Estimates, from a fitted model

Columns: ML-estimated band gap [eV]; ML-estimated room-temperature thermal conductivity [W m⁻¹ K⁻¹]; ML-estimated atomic volume [Å³]; ML-estimated highest phonon frequency [cm^-1]; ML-estimated static relative permittivity
Cs3TmH6 | 3.85 1.50 23.1 1200 10.0
H12C11N3 | 3.58 3.83 9.49 3200 3.56
Ba7MnO21Ta3Y3 | 2.43 2.74 14.61 810 31.4
CsMnAs0.2P0.8 | 1.07 2.64 27.7 340 12.2
magnesium oxalate (MgC2O4) | 4.65 5.8 10.34 1700 6.0
BaS2Zn | 3.40 1.41 24.4 350 12.5
Cu3O11P2W | 2.79 2.85 11.71 1300 9.1
S8Sb2SiSr3 | 2.13 0.75 25.1 550 17.0
Li9Al3Sn2S13 | 3.35 2.65 20.1 500 7.5
Ca2Na2O12Se3 | 4.74 1.98 13.83 940 7.9
Zn0.5Ni1.5Ti3O8 | 2.49 2.84 10.63 780 21.7
Al2GeLa6S14 | 2.78 1.20 23.4 470 16.0
RbAu0.94Se0.06I3 | 1.10 0.455 40.8 190 10.7
Ta2Cr0.98Rh0.02O6 | 1.25 3.02 11.58 830 27.4
Cs6Fe2I22S3 | 1.59 0.52 43.1 280 7.2
Ca2S5As3O18 | 5.25 1.80 14.41 1100 8.3
Cl3CsZn | 6.40 0.61 30.5 320 6.9
Sr0.7Ba0.3TeS3 | 2.06 0.71 26.9 380 13.7
NaPtRbSe3 | 1.40 0.88 27.3 240 10.1
Dy4GaBi0.1Sb0.9S9 | 2.13 0.80 21.8 390 19.1
SrS0.87Te0.13 | 3.96 4.48 28.4 230 9.8
BeF5Rb3 | 9.64 1.10 18.05 690 5.9
O3Tm0.5Y1.5 | 5.46 7.6 14.76 620 12.1
Sc0.7Ga0.3PO4 | 6.07 4.03 12.53 1200 8.2
Ba0.15Sr0.85Te | 3.35 2.93 37.5 140 10.0
Li0.5Ge0.9Sn0.1Sr1.75S4 | 3.11 0.97 23.6 480 11.3
Ni2Si0.8Ge0.2O4 (space group Fd-3m) | 4.17 8.3 9.41 860 8.0
NaBe0.9Mg0.1As | 1.54 8.0 19.38 580 11.8
SmV2BiTe8 (space group I41/amd) | 0.06 0.79 29.2 250 25.6
Si0.96Ge0.04 | 1.07 45.5 20.2 520 11.7
MgHg1.6Ba0.4ZnTe4 | 1.23 0.466 32.2 270 13.4
Ba3Zn5In1.98Ho0.02O11 | 2.99 2.72 14.21 630 13.1